Estimated by a model fitted to DFT

formula	symmetry	case	method	remark	result
HfSiO4	I41/amd	Fe migration by the interstitial mechanism, zircon-type, charge +1	estimated DFT (r2SCAN)	-	migration barrier 0.53 eV
zincblende BN	-	interstitial strontium (Sr_i) diffusion, q = +2	estimated DFT (r2SCAN)	-	migration barrier 2.03 eV
monoclinic HfO2	-	magnesium–lutetium complex (Mg_Hf–Lu_Hf)	ML-estimated hybrid DFT (HSE06)	-	binding energy (positive if they attract) (Lu_Hf(-1) + Mg_Hf(+1) → Lu_Hf–Mg_Hf(0)) 0.74 eV
4H-SiC	-	hydrogen–iron complex (H_i–Fe_C)	ML-predicted hybrid DFT (HSE06)	shallow levels aren't counted	transition level above valence band (0/-1) 2.24 eV
zincblende Si0.5Ge0.5	F-43m	oxygen–chromium complex (O_i–Cr_i), an ordered alloy	surrogate hybrid DFT (HSE06)	-	binding energy (positive if they attract) (between neutral defects) 0.54 eV
orthorhombic YF3	-	interstitial gold (Au_i) diffusion, q = +2	estimated DFT (r2SCAN)	-	migration barrier 1.61 eV
Si2N2O	Cmc21	C on N's site next to La on Si's site	surrogate hybrid DFT (HSE06)	shallow levels aren't counted	transition level above valence band (-1/-2) 3.88 eV
bixbyite In2O3	-	diffusion of oxygen-site tellurium via oxygen vacancies, q = +2	ML-hybrid DFT (HSE06)	-	migration barrier 2.51 eV
zinc-blende ZnS	F-43m	C on S's site next to P on Zn's site	ML-hybrid DFT (HSE06)	-	binding energy (positive if they attract) (between neutral defects) 2.81 eV
cubic BAs	F-43m	Si on B's site next to Sr on B's site	ML-predicted hybrid DFT (HSE06)	shallow levels aren't counted	transition level above valence band (+2/+1) 0.2 eV
fcc Ni	-	diffusion of nickel-site ruthenium via nickel vacancies	ML-DFT (r2SCAN)	-	migration barrier 1.5 eV
beta-Si3N4	P6_3/m	yttrium–carbon complex (Y_Si–C_N)	ML-predicted hybrid DFT (HSE06)	-	binding energy (positive if they attract) (C_N(+1) + Y_Si(-1) → C_N–Y_Si(0)) 0.92 eV
ZB InP	-	vacancy–scandium complex (v_In–Sc_In)	ML-predicted hybrid DFT (HSE06)	shallow levels aren't counted	transition level above valence band (-1/-2) 0.69 eV
zincblende GaP	-	gallium divacancy (v_Ga–v_Ga)	surrogate hybrid DFT (HSE06)	-	binding energy (positive if they attract) (v_Ga(-1) + v_Ga(-1) → v_Ga–v_Ga(-2)) 0.86 eV
alpha-quartz SiO2	P3_221	phosphorus–hafnium complex (P_O–Hf_Si)	ML-hybrid DFT (HSE06)	shallow levels aren't counted	transition level below conduction band (+1/0) 4.61 eV
Ge-I	-	oxygen–copper complex (O_i–Cu_i)	estimated hybrid DFT (HSE06)	-	binding energy (positive if they attract) (between neutral defects) 0.25 eV
theta-Al2O3	-	hydrogen–arsenic complex (H_i–As_O)	ML-hybrid DFT (HSE06)	shallow levels aren't counted	transition level below conduction band (0/-2) 1.2 eV
fcc Ag	-	diffusion of silver-site arsenic via silver vacancies	ML-predicted DFT (r2SCAN)	-	migration barrier 0.5 eV
rhombohedral LaAlO3	-	rhenium–cadmium complex (Re_La–Cd_La)	estimated hybrid DFT (HSE06)	shallow levels aren't counted	transition level above valence band (+4/+3) 0.02 eV
ordered ferroelectric Hf0.5Zr0.5O2	-	interstitial nitrogen (N_i) diffusion, q = -1	ML-estimated hybrid DFT (HSE06)	-	migration barrier 1.03 eV
wurtzite GaN	P6_3mc	potassium–barium complex (K_Ga–Ba_Ga)	surrogate hybrid DFT (HSE06)	-	binding energy (positive if they attract) (between neutral defects) 0.07 eV
diamond cubic Si	Fd-3m	nickel–sulfur complex (Ni_i–S_Si)	ML-estimated hybrid DFT (HSE06)	-	binding energy (positive if they attract) (S_Si(+1) + Ni_i(0) → S_Si–Ni_i(+1)) 0.2 eV
diamond-cubic C	-	diffusion of carbon-site beryllium via carbon vacancies, q = +2	ML-estimated DFT (r2SCAN)	-	migration barrier 5.07 eV
InGaAs2	P-4m2	Pt migration by the interstitial mechanism, ordered zinc-blende, charge 0	ML-DFT (r2SCAN)	-	migration barrier 0.52 eV